Task: estimate the ML-r²SCAN+rVV10 result for K2PtI5 in Cmmm.
Answer: predicted bandgap 0.00 eV

Q: What does ML-DFT-r2SCAN give for amorphous Nb32Sb40Te19S9 (at.%) (remark: a learned potential made the glass)?
A: The static dielectric constant is 24.7.

Q: What does ML-r²SCAN+rVV10 with HSE06 band edges give for tetragonal SnF4 (001) on a hexagonal InGaO3 (10-12) substrate, coincidence cell 3?
A: The hole barrier from SnF4 into InGaO3 is -2.73 eV.

Task: estimate the ML-DFT-r2SCAN result for Y3MgAg2Sn2Hg in R3m.
Answer: predicted bandgap 0.00 eV

Task: estimate the ML-DFT-HSE06 result for an O dopant on a F site (O_F) in barium fluoride in Pnma (remark: further charges may be stable).
Answer: (1+/0) charge transition level above the VBM 1.88 eV

Q: What does ML-r²SCAN+rVV10 give for Mg3AgSb3 in P-6m2?
A: The shear modulus μ is 12.6 GPa.

Task: estimate the ML-r²SCAN+rVV10 result for Pnma Zr3B(010) on P63mc BeO(10-10) (remark: this method failed a lab check).
Answer: interfacial work of separation 1.43 J/m²

Task: estimate the ML-r²SCAN with HSE06 band edges result for a S vacancy (V_S) in Li7P3S11 in P-1 (growth conditions giving the lowest defect formation energy) (remark: further charges may be stable).
Answer: E_form (EF at midgap) 1.10 eV

Q: What does ML-DFT-HSE06 give for the (100) surface of GaCrNbO6 in P42nm (from the bulk band edges)?
A: The IP is 8.18 eV.

Task: estimate the ML-DFT-r2SCAN result for Zn4Fe3P4Ir in Pnma.
Answer: shear modulus μ 66 GPa

Q: What does ML-DFT-r2SCAN give for Cs2Th(PO3)6 in P2_1/c (remark: without LO-TO splitting)?
A: The top zone-centre optical mode is 1342 cm⁻¹.

Task: estimate the ML-DFT-r2SCAN result for the interface between NbN and Si (111).
Answer: γ_int 0.42 J/m²